formula; symmetry; system; method; result
monoclinic CdMn5Cl12; C2/m; -; ML-r²SCAN+rVV10 and HSE06; strongest infrared line wavenumber 181 cm-1
monoclinic CuMg2O5; C2/c; -; ML-r²SCAN+U; bulk modulus under hydrostatic loading 134 GPa
tetragonal AlPSe4; P-42c; -; ML-r²SCAN and r²SCAN+rVV10; vibrational part of the static dielectric constant 1.58
rhombohedral Cr7MoC4O16 (01-18) surface; R3m; from the bulk band edges; ML-r²SCAN+U; CBM depth below vacuum 3.91 eV
ZrSc; Pmc21; -; ML-DFT (r2SCAN); optical reflectivity R at 650 nm 57.2 %
hexagonal Pr5Ta3Ti2Mn5Pt5; P6/mmm; -; ML-DFT (r2SCAN); maximum plasma frequency 2.35 eV
orthorhombic BeHCl; Pnma; -; ML-r²SCAN shifted to the HSE06 gap+SOC; predicted onset energy in excess of the band gap E_g 0.304 eV
monoclinic Ac3ZnGa3Po2; C2/m; -; ML-DFT (r2SCAN); elastic constant C66 32.5 GPa